Estimated by a model fitted to DFT

Diffusing Si interstitials in the +2 charge state in β-Ga2O3 was studied in surrogate r2SCAN, where its hopping barrier for long-range diffusion equals 1.01 eV.
Within estimated r2SCAN, the +2 state of Cd_i in GeO2 [P3121] (α-quartz) is found to have a diffusion barrier of 0.31 eV.
Within ML-predicted HSE06, Mn on Y moving with a neighbouring V_Y [-2] in bixbyite Y2O3 is found to have a migration barrier of 2.55 eV.
Migration of the vanadium interstitial in Sc₂O₃ (scandium oxide) [Ia3̄] (bixbyite, net charge +5) was studied in surrogate r2SCAN meta-GGA, where its migration barrier equals 1.99 eV.
Within ML-HSE06, the S_Si-V_Si pair with charge -1 in 3C-SiC is found to have a kinetic barrier to long-range diffusion of 4.51 eV.
Interstitial Ta atoms carrying total charge +2 in ZnS [F-43m] (zinc-blende) was studied in surrogate HSE06, where its energy barrier for diffusion (excluding formation) equals 1.2 eV.
Within surrogate r2SCAN, Ni-site S with an adjacent Ni vacancy in NiSi (orthorhombic) is found to have an activation energy for migration of 2.22 eV.
The +3 state of Mn interstitial in HfSiO4 (zircon-type) was studied in ML-estimated r2SCAN, where its migration barrier equals 0.65 eV.
Within ML-estimated HSE06, Ag_int with charge 0 in germanium is found to have an energy barrier for diffusion (excluding formation) of 0.29 eV.
Within ML-predicted r2SCAN, Re migration by the interstitial mechanism in ZrO2 [P42/nmc] (tetragonal, charge +4) is found to have a diffusion barrier of 2.35 eV.
The B_Zn-V_Zn pair carrying total charge -1 in ZnTe [F-43m] (zinc-blende) was studied in ML-predicted HSE06, where its migration barrier equals 1.99 eV.
Within estimated r2SCAN, W_int(+2) in CdTe [F-43m] (zinc-blende) is found to have a migration barrier of 0.96 eV.
Within surrogate HSE06, Co(i)(+1) in HfO2 [Pca21] (polar orthorhombic) is found to have a migration barrier of 2.13 eV.
The +1 state of interstitially diffusing I in litharge-type SnO was studied in ML-r2SCAN, where its kinetic barrier to long-range diffusion equals 0.66 eV.
Within estimated HSE06, the La_Mg–V_Mg complex in charge state -1 in MgO [Fm-3m] (rock-salt) is found to have a migration enthalpy of 3.08 eV.
Ar_int(0) in cuprite Cu2O was studied in ML-estimated r2SCAN, where its migration enthalpy equals 0.38 eV.
Mobile interstitial In carrying total charge +3 in zircon, ZrSiO4 was studied in surrogate r2SCAN, where its kinetic barrier to long-range diffusion equals 0.42 eV.
Pd on interstitial sites in charge state +1 in WS2 [P63/mmc] (bulk 2H) was studied in ML-HSE06, where its kinetic barrier to long-range diffusion equals 0.75 eV.
Within estimated r2SCAN, Ti hopping via vacancies in Al [Fm-3m] (fcc, on Al's site, paired with a vacancy of Al) is found to have an activation energy for migration of 1.46 eV.
Within ML-r2SCAN, W(i)^+3 in α-Al2O3 is found to have a migration enthalpy of 3.38 eV.
Within surrogate r2SCAN, Ta_Ti + V_Ti complex in the -3 charge state in TiO2 [P42/mnm] (rutile) is found to have an activation energy for migration of 2.41 eV.
Within ML-HSE06, Ga on interstitial sites, q = +1 in WSe2 (bulk 2H) is found to have a rate-limiting migration barrier of 1.36 eV.
Cd substituting B and migrating via a B vacancy carrying total charge -4 in BN (zinc-blende) was studied in ML-predicted r2SCAN, where its rate-limiting migration barrier equals 3.38 eV.
Within ML-r2SCAN, migration of interstitial N in GaP [F-43m] (zinc-blende, charge -3) is found to have a long-range migration barrier of 1.48 eV.
Within estimated HSE06, the He interstitial, q = 0 in InP [F-43m] (zinc-blende) is found to have a long-range migration barrier of 0.77 eV.
The +3 state of Fe on interstitial sites in α-quartz SiO2 was studied in ML-r2SCAN, where its migration barrier equals 0.23 eV.
Within estimated HSE06, interstitial Ta in charge state +1 in MoS2 (bulk 2H) is found to have a migration energy of 1.57 eV.
Within ML-predicted r2SCAN, the +2 state of the I_Si-V_Si pair in Si [Fd-3m] (diamond-cubic) is found to have a migration energy of 2.23 eV.
Interstitial vanadium diffusion in rutile SnO₂ (q = +2) was studied in surrogate r2SCAN, where its migration barrier equals 1 eV.
Within ML-estimated r2SCAN, I_N bound to a nearest-neighbour N vacancy in TaN [P-6m2] (WC-type) is found to have a migration barrier of 5.07 eV.
F interstitial, q = +1 in GaAs [F-43m] (zinc-blende) was studied in estimated r2SCAN, where its migration barrier equals 1.24 eV.
Within ML-estimated HSE06, Co_int with charge +2 in C [Fd-3m] (diamond-cubic) is found to have a migration barrier of 1.21 eV.